Estimates from a network trained on simulations for real and hypothetical materials (not first-principles results):

Q: What does ML-r2SCAN meta-GGA give for amorphous Al0.66Si0.29Sr0.05O1.62 (remark: a learned potential made the glass)?
A: The estimated gap with tail states is 4.32 eV.

Task: estimate the ML-HSE06 hybrid DFT result for a Br atom occupying a Se lattice site in rhombohedral TeSe2 in R-3m (remark: further charges may be stable).
Answer: transition level above valence band (+1/0) 0.43 eV

Task: estimate the ML-r²SCAN+rVV10 with HSE06 band edges result for Nb(110) on top of WO3(001).
Answer: electron barrier 0.00 eV

Task: estimate the ML-DD-RSH-CAM result for a S-on-As antisite in orthorhombic InAsS3 in Cmc21 (remark: further charges may be stable).
Answer: transition level above valence band (0/-1) 0.77 eV

Task: estimate the ML-r2SCAN meta-GGA result for a (01-12)-oriented surface of trigonal Tm16C3Se6S12 in P3 (from the bulk band edges) (remark: 4f levels left out).
Answer: ionization potential 4.63 eV

Q: What does ML-r2SCAN meta-GGA give for TiAl3 on β-Ga2O3(-201)?
A: The interface energy is -2.79 J/m².

Q: What does ML-r2SCAN meta-GGA give for the (10-14) surface of ZnHf(BO3)2 in R-3?
A: The surface energy is 0.88 J/m².

Q: What does ML-DFT (PBEsol) give for rhombohedral Ti2Cu2AuZn2 in R-3m?
A: The estimated band gap is 0.00 eV.

Task: estimate the ML-r2SCAN meta-GGA result for Y2MgCdBi2S8 in P-1.
Answer: estimated band gap 1.96 eV

Q: What does ML-r²SCAN+rVV10 give for Cu(001) on top of InTaO4(−111) (remark: this method failed a lab check)?
A: The work of separation is 1.26 J/m².

Q: What does ML-r2SCAN meta-GGA give for a (11-21)-oriented surface of hexagonal ErAlTl in P63/mmc?
A: The work function is 3.96 eV.

Q: What does ML-r²SCAN with HSE06's shift give for amorphous Bi23Ga6Se71 (remark: a learned potential made the glass; this method failed a lab check)?
A: The estimated Tauc gap is 1.32 eV.

Task: estimate the ML-r²SCAN+rVV10 result for rhombohedral NaCeS2 in R-3m.
Answer: mean lattice thermal conductivity with one isotope of each element at 300 K by the Boltzmann equation in r2SCAN 4.1 W/(m K)

Q: What does ML-r²SCAN+rVV10 give for Ba2Ti3VTe8Br10 in P-3m1?
A: The energy of formation is -1.26 eV per atom.

Task: estimate the ML-r2SCAN meta-GGA result for a (100)-oriented surface of tetragonal Mg3ZnAg2 in P4/mmm.
Answer: surface energy 1.04 J/m²

Q: What does ML-r2SCAN meta-GGA give for orthorhombic NbIrSb3 in Cmcm?
A: The shear modulus is 62 GPa.

Q: What does ML-r2SCAN meta-GGA give for Te at infinite dilution in fcc Cu?
A: The heat of solution from its element is 1.29 eV.

Q: What does ML-r²SCAN+rVV10 with HSE06 band edges give for NbC(100)/1L BiOI (remark: this method failed a lab check)?
A: The electron barrier is -0.58 eV.

Q: What does ML-r2SCAN meta-GGA give for orthorhombic Y2NiRhAl in Imm2?
A: The plasma frequency is 3.96 eV.

Q: What does ML-r²SCAN+rVV10 with HSE06 band edges give for Al(111)/1L WSSe (Se side down) (remark: this method failed a lab check)?
A: The electron barrier is 0.87 eV.

Q: What does ML-r2SCAN meta-GGA give for orthorhombic Bi2MoPd8Pt4 in Immm?
A: The plasma frequency is 3.14 eV.

Q: What does ML-r²SCAN+rVV10 with HSE06 band edges give for a Po atom occupying an In lattice site in orthorhombic SrIn2S4 in Fddd (remark: further charges may be stable)?
A: The transition level above valence band (+1/0) is 2.04 eV.

Task: estimate the ML-r²SCAN+rVV10 result for K(100) [Im-3m] on NaCl(100) [Fm-3m] (remark: this method failed a lab check).
Answer: work of separation 0.12 J/m²

Task: estimate the ML-r²SCAN+rVV10 result for amorphous Lu67Hf26Si7 oxide (remark: a learned potential made the glass).
Answer: Young's modulus 125 GPa